Calculated results with some random noise added

- monoclinic HfO2 (P21/c), In on Hf's site next to a vacancy of O: approximate HSE06 binding energy (positive if they attract) (Fermi level at mid-gap) 1.21 eV
- β-Ga2O3, 1NN complex of Al occupying one Ga site with substitutional N on the O site: approximate HSE06 binding energy when E_F lies at the conduction band's bottom 0 eV
- monoclinic ZrO2, substitutional Si on the Zr sublattice beside substitutional Ga on the Zr sublattice: approximate HSE06 (remark: the host may rearrange around Ga_Zr–Si_Zr(+1)) binding energy (positive if they attract) (Ga_Zr(0) + Si_Zr(+1) → Ga_Zr–Si_Zr(+1)) 1.3 eV
- zinc-blende CdTe, Ga replacing a Cd atom paired with In in place of one Cd atom: approximate HSE06 neutral-state association energy 0.19 eV
- diamond-cubic Ge (Fd-3m), nearest-neighbour pair of the F interstitial and interstitial F: approximate HSE06 binding energy (positive if they attract) (F_i(-1) + F_i(+1) → F_i–F_i(0)) 1.41 eV
- diamond, single Al atom replacing C in the first coordination shell of Al substituting for C: approximate HSE06 Fermi-level-dependent binding energy at mid-gap -0.54 eV
- 3C-SiC, B_C-V_C complex: approximate HSE06 complex binding energy, B_C(-1) + v_C(+1) → B_C–v_C(0) 1.03 eV
- alpha-Al2O3 (R-3c), one Hf atom in place of a host Al atom with Y at a site normally held by Al as its nearest neighbour: approximate HSE06 complex binding energy for total charge 0 0.69 eV
- rutile SnO2, one Nb atom in place of a host Sn atom immediately neighbouring Al occupying one Sn site: approximate HSE06 binding energy (positive if they attract) (Al_Sn(-1) + Nb_Sn(+1) → Al_Sn–Nb_Sn(0)) 0.71 eV
- α-quartz SiO2, Cu at an interstitial site paired with the Sn-on-Si substitution at nearest-neighbour distance: approximate HSE06 (remark: the host may rearrange around Sn_Si–Cu_i(-1); the host may rearrange around Cu_i(-1)) binding energy when E_F lies at the conduction band's bottom 1.36 eV
- bixbyite In2O3, single Mg atom replacing In next to F substituting for O: approximate HSE06 neutral binding energy 2.83 eV
- cuprite Cu2O, nearest-neighbor pair of a vacancy on the Cu site and a Zn atom occupying a Cu site: approximate HSE06 binding energy (positive if they attract) (Fermi level at mid-gap) 1.23 eV
- Hf0.5Zr0.5O2 in hafnia's polar orthorhombic form, with Hf and Zr in alternate (001) planes, nearest-neighbour pair of substitutional Ta on the Hf site and N substituting for O: approximate HSE06 complex binding energy for total charge 0 0.47 eV
- InGaZnO4 (P2/m), Sn on In's site next to interstitial H, an ordered alloy: approximate HSE06 binding energy, neutral complex from neutral partners 0.23 eV
- wurtzite AlN, substitutional Ca on the Al site directly beside the N vacancy: approximate HSE06 binding energy at E_F = mid-gap 1.54 eV
- cubic Y2O3 (Ia-3), complex of the N-on-O substitution and one Al atom in place of a host Y atom at nearest-neighbour separation: approximate HSE06 complex binding energy for total charge -1 0.52 eV
- wurtzite GaN, complex of Be in place of one Ga atom and Cd in place of one Ga atom: approximate HSE06 equilibrium binding energy at the conduction band's bottom -0.58 eV
- α-SnO (P4/nmm), Na on Sn's site next to Na on Sn's site: approximate HSE06 binding energy (positive if they attract) (between neutral defects) -0.09 eV
- 2H-WSe2, missing W atom next to a H atom at an interstitial site: approximate HSE06 binding energy for v_W(-1) + H_i(+1) → v_W–H_i(0) 0.92 eV
- β-Si3N4, Mg-on-Si substitution and C substituting for N on neighbouring sites: approximate HSE06 (remark: C_N–Mg_Si can rearrange into a lower defect) stabilization energy of the pair in C_N(+1) + Mg_Si(0) + h⁺ → C_N–Mg_Si(+2) 1.46 eV
- cubic BN, 1NN complex of the Be_B substitutional defect with Be on the B sublattice: approximate HSE06 (remark: a level of Be_B–Be_B(0) may be missing) E_B (neutral) 0.11 eV
- 2H-MoS2, Ta_Mo-V_S complex: approximate HSE06 binding energy (positive if they attract) (Ta_Mo(-1) + v_S(0) → Ta_Mo–v_S(-1)) -0.14 eV
- 2H-WS2 (P63/mmc), one H atom in an interstitial position and O substituting for S side by side: approximate HSE06 energy released by the reaction O_S(0) + H_i(0) → O_S–H_i(0) 0.81 eV
- silicon, S substituting for Si in the first coordination shell of S substituting for Si: approximate HSE06 stabilization energy of the pair in S_Si(0) + S_Si(+1) → S_Si–S_Si(+1) 2.62 eV